Calculated results with some random noise added

1. hexagonal La2O3, F on O's site next to Zr on La's site: approximate HSE06 complex binding energy for total charge 0 0.32 eV
2. 4H-SiC, one C atom in place of a host Si atom directly beside interstitial C: approximate HSE06 transition level above valence band (0/-1) 2.61 eV
3. monoclinic HfO2 (P21/c), single La atom replacing Hf directly beside an extra H atom between lattice sites: approximate HSE06 energy of the +1/0 transition above the valence band top 0.31 eV
4. anatase TiO2 (I41/amd), first-neighbour pair formed by substitutional Mg on the Ti site and a single N atom replacing O: approximate HSE06 energy gain upon Mg_Ti(-2) + N_O(+2) → Mg_Ti–N_O(0) 0.71 eV
5. wurtzite GaN, single Ga vacancy directly beside Sn at a site normally held by Ga: approximate HSE06 complex binding energy, Sn_Ga(+1) + v_Ga(0) → Sn_Ga–v_Ga(+1) 0.42 eV
6. α-quartz SiO2, P on Si's site next to P on Si's site: approximate HSE06 pair binding energy for a Fermi level at the valence band's top -1.24 eV
7. zinc-blende GaAs, C on the As site beside B substituting for Ga: approximate HSE06 binding energy for all-neutral constituents -0.34 eV
8. zinc-blende ZnS (F-43m), Ag_Zn substitutional defect as a nearest neighbour of a single Na atom replacing Zn: approximate HSE06 transition level above valence band (-1/-2) 1.31 eV
9. hafnon, HfSiO4, +1 state of Cl interstitial: approximate HSE06 (remark: The lowest form's or the saddle's largest moves, in the smaller cell and then in HSE06, add up to over 0.8 Å, so HSE06's value is less sure) migration barrier (along [0 0 1]) 0.48 eV
10. monoclinic ZrO2 (P21/c), N on O's site next to Nb on Zr's site: approximate HSE06 0/-1 ionization level above the VBM 4.36 eV
11. alpha-Ge, C at a site normally held by Ge in the first coordination shell of S substituting for Ge: approximate HSE06 fixed-charge binding energy for C_Ge(0) + S_Ge(+1) → C_Ge–S_Ge(+1) 0.38 eV
12. wurtzite BeO, complex of a H atom at an interstitial site and a H interstitial: approximate HSE06 ε(0/-2) referenced to the valence band edge 6.38 eV
13. monoclinic Ga2O3, complex of C at an O site and a H interstitial: approximate HSE06 fixed-charge binding energy (q = -1) 2.46 eV
14. zinc-blende GaP, Si on the Ga sublattice and an extra H atom between lattice sites side by side: approximate HSE06 fixed-charge binding energy (q = +2) -0.56 eV
15. GeO2, interstitially diffusing K with charge +1, rutile: approximate r2SCAN activation energy for migration (along [0 0 1]) 0.45 eV
16. bixbyite In2O3 (Ia-3), Sn on In's site next to a vacancy of In: approximate HSE06 (remark: the host may rearrange around Sn_In–v_In(+1)) transition level for +1/-2 relative to the VBM 1.9 eV
17. bixbyite Y2O3, nearest-neighbor pair of substitutional nitrogen on the oxygen sublattice and a N_O substitution: approximate HSE06 (remark: N_O–N_O(+4) may not be converged; the host may rearrange around N_O–N_O(+4)) energy of the +4/+3 transition above the valence band top 0.3 eV
18. Hf0.5Zr0.5O2 in hafnia's polar orthorhombic form, with Hf and Zr in alternate (001) planes, Ga on Hf's site next to Ti on Hf's site: approximate HSE06 binding energy with pair and constituents neutral -0.02 eV
19. sphalerite-type CdTe, Cl substituting for Te as a nearest neighbour of Cl on the Te sublattice: approximate HSE06 (remark: the host may rearrange around Cl_Te–Cl_Te(0)) binding energy (positive if they attract) (Cl_Te(+1) + Cl_Te(+1) + 2 e⁻ → Cl_Te–Cl_Te(0)) 0.63 eV
20. silicon, one Pt atom in place of a host Si atom directly beside B at a site normally held by Si: approximate HSE06 equilibrium binding energy at the valence band's top 0.86 eV
21. diamond (C), Mg_C-V_C pair: approximate HSE06 transition level above valence band (+1/0) 0.3 eV
22. wurtzite AlN, complex of Li substituting for Al and Ti substituting for Al: approximate HSE06 reaction energy gain for Li_Al(-2) + Ti_Al(0) → Li_Al–Ti_Al(-2) 0.48 eV
23. InP (F-43m), P-site S with an adjacent P vacancy carrying total charge +2, zinc-blende: approximate r2SCAN (remark: The guest and the vacancy have formal charges of one sign, so they may repel, and be kept together only by the definition) activation energy for migration (in all three dimensions) 2.11 eV
24. Al2O3, Au_int^+1, corundum: approximate r2SCAN migration barrier (in all three dimensions) 1.35 eV